# Learned estimates of DFT results (not calculations)

formula  space group  case  method  formation energy [eV]
Sr4NaSiS4  I-4, #82  V_{S} (q = 0) defect, S-rich  ML-r2SCAN  5.11
Sn3Cu6Be3Rb2TeS12  P1, #1  V_{S} (q = 0) defect, S-rich  ML-HSE06+D3  1.63
La2NiSn  Pnma  neutral Ni vacancy, Ni-rich  ML-r2SCAN  0.67
Cu15P9S32  C2/m, #12  V_{S} (q = 0) defect, S-rich  ML-r2SCAN  0.76
AuAgPdLa  R3m, #160  V_{Ag} (q = 0) defect, Ag-rich  ML-r2SCAN  0.63
Ni9Sc4Ga12  F-43m  neutral Ni vacancy, Ni-rich  ML-r2SCAN  0.54
Ca3Y2S6  C2/m  neutral S vacancy, S-rich  ML-r2SCAN  5.04
Ga40Ba21  P31m, #157  V_{Ba} (q = 0) defect, Ba-rich  ML-r2SCAN  1.51
In4Au3V  Pnma, #62  v_{V} (q = 0) defect, V-rich  ML-r2SCAN  0.78
CaKRb3Cl6  R-3c, #167  V_{Rb} (q = 0) defect, Rb-rich  ML-r²SCAN+rVV10  5.99
LiAsSe  Pnma, #62  V_{Se} (q = 0) defect, Se-rich  ML-r2SCAN  1.41
Na3InP2Pt2S10  Cm, #8  V_{S} (q = 0) defect, S-rich  ML-r²SCAN+rVV10  1.38
SnV2O7  Pa-3  neutral V vacancy, V-rich  ML-r2SCAN  12.33
Ta3Pd4Pt2  Immm  neutral Pd vacancy, Pd-rich  ML-r2SCAN  2.17
Ca12Si2SnP12  P-1, #2  V_{Si} (q = 0) defect, Si-rich  ML-r2SCAN  2.59
ordered BiTe0.2S0.8  R-3m, #166  V_{Bi} (q = 0) defect, Bi-rich  ML-r²SCAN+rVV10  -0.26